These calculated values have been blurred a little, so none is exact

Formula, Symmetry, Case, Functional, Remark, Result
polar orthorhombic hafnium oxide, "Pca21, No. 29", Al_Hf-Sr_Hf pair, approximate HSE06 hybrid DFT, the host may rearrange around Al_Hf–Sr_Hf(0), binding energy (positive if they attract) (between neutral defects) 1.03 eV
beta-gallium oxide, -, Ca_Ga-Zn_Ga pair, approximate HSE06 hybrid DFT, -, binding energy (positive if they attract) (Ca_Ga(-1) + Zn_Ga(0) → Ca_Ga–Zn_Ga(-1)) 0.25 eV
antiferrodistortive strontium titanate, -, La_Sr-Sc_Ti pair, approximate HSE06 hybrid DFT, "sensitive to the host's soft mode; the perfect host can distort, which the reference lacks", binding energy (positive if they attract) (La_Sr(+1) + Sc_Ti(-1) → La_Sr–Sc_Ti(0)) -0.03 eV
h-boron nitride, "P63/mmc, No. 194", O_N-O_N pair, approximate HSE06 hybrid DFT, -, binding energy (positive if they attract) (O_N(0) + O_N(0) → O_N–O_N(0)) 2.2 eV
cubic yttrium oxide, -, F_O-Si_Y pair, approximate HSE06 hybrid DFT, -, binding energy (positive if they attract) (F_O(0) + Si_Y(-1) → F_O–Si_Y(-1)) 0.91 eV
C, Fd-3m, Ge on C's site next to interstitial C, approximate HSE06 hybrid DFT, -, binding energy (positive if they attract) (Fermi level at mid-gap) 1.55 eV
diamond-cubic Ge, Fd-3m, As on Ge's site next to As on Ge's site, approximate HSE06 hybrid DFT, -, binding energy (positive if they attract) (As_Ge(+1) + As_Ge(+1) + 2 e⁻ → As_Ge–As_Ge(0)) 0.02 eV
4H-SiC, P63mc, P on C's site next to a vacancy of C, approximate HSE06 hybrid DFT, -, binding energy (positive if they attract) (P_C(+1) + v_C(0) → P_C–v_C(+1)) 0.98 eV
alpha-Al2O3, R-3c, C on O's site next to La on Al's site, approximate HSE06 hybrid DFT, -, binding energy (positive if they attract) (C_O(0) + La_Al(0) → C_O–La_Al(0)) 0.26 eV
monoclinic ZrO2, P21/c, Ga on Zr's site next to Ta on Zr's site, approximate HSE06 hybrid DFT, some electrons of Ga_Zr–Ta_Zr(-3) may be the host's own, binding energy (positive if they attract) (Ga_Zr(-1) + Ta_Zr(0) + 2 e⁻ → Ga_Zr–Ta_Zr(-3)) 0.09 eV
HfZrO4, Pc, "Al on Hf's site next to C on O's site, an ordered alloy", approximate HSE06 hybrid DFT, -, binding energy (positive if they attract) (Al_Hf(-1) + C_O(+1) → Al_Hf–C_O(0)) 1.38 eV
rutile tin dioxide, -, Sb_Sn-V_Sn pair, approximate HSE06 hybrid DFT, Sb_Sn–v_Sn can rearrange into a lower defect; v_Sn can rearrange into a lower defect, binding energy (positive if they attract) (Sb_Sn(+1) + v_Sn(-3) → Sb_Sn–v_Sn(-2)) 1.95 eV
2H-tungsten diselenide, "P63/mmc, No. 194", N_Se-Ta_W pair, approximate HSE06 hybrid DFT, -, binding energy (positive if they attract) (between neutral defects) 0.55 eV
α-quartz silica, -, Ga_Si-S_O pair, approximate HSE06 hybrid DFT, -, binding energy (positive if they attract) (Ga_Si(-1) + S_O(+1) → Ga_Si–S_O(0)) 2.2 eV
zincite (zinc oxide), -, Al_Zn-N_O pair, approximate HSE06 hybrid DFT, -, binding energy (positive if they attract) (Al_Zn(+1) + N_O(-1) → Al_Zn–N_O(0)) 0.77 eV
alpha-gallium nitride, -, C_N-Ge_Ga pair, approximate HSE06 hybrid DFT, -, binding energy (positive if they attract) (Fermi level at mid-gap) 1.22 eV
zinc-blende Si0.5Ge0.5, -, "B_Si-Ga_Si pair, alloy in an ordered configuration", approximate HSE06 hybrid DFT, B_Si–Ga_Si(-2) can rearrange into a lower defect; B_Si(-1) can rearrange into a lower defect, binding energy (positive if they attract) (between neutral defects) -0.35 eV
ZrSiO4, I41/amd, Al on Si's site next to interstitial H, approximate HSE06 hybrid DFT, -, binding energy (positive if they attract) (Al_Si(0) + H_i(+1) → Al_Si–H_i(+1)) 0.46 eV
monoclinic IGZO (InGaZnO4), "P2/m, No. 10", "N_O-W_In pair, alloy in an ordered configuration", approximate HSE06 hybrid DFT, N_O–W_In(+7) has rearranged away from the named sites; N_O–W_In(+7) may not be converged; N_O(+4) may not be converged; W_In(+3) may not be converged, binding energy (positive if they attract) (N_O(+4) + W_In(+3) → N_O–W_In(+7)) -2.67 eV
2H-tungsten disulfide, "P63/mmc, No. 194", Cl_S-N_S pair, approximate HSE06 hybrid DFT, -, binding energy (positive if they attract) (Cl_S(+1) + N_S(-1) → Cl_S–N_S(0)) 1.03 eV
bixbyite In2O3, Ia-3, Ga on In's site next to Ge on In's site, approximate HSE06 hybrid DFT, -, binding energy (positive if they attract) (Fermi level at mid-gap) -0.06 eV
diamond cubic silicon, -, Au_Si-C_Si pair, approximate HSE06 hybrid DFT, -, binding energy (positive if they attract) (Fermi level at the conduction band's bottom) 0.39 eV
wurtzite AlN, P63mc, C on N's site next to Zn on Al's site, approximate HSE06 hybrid DFT, -, binding energy (positive if they attract) (C_N(0) + Zn_Al(-1) → C_N–Zn_Al(-1)) 0.64 eV
zircon-type hafnium silicate, -, V_O-V_O pair, approximate HSE06 hybrid DFT, some electrons of v_O(-3) may be the host's own, binding energy (positive if they attract) (Fermi level at the conduction band's bottom) -1.34 eV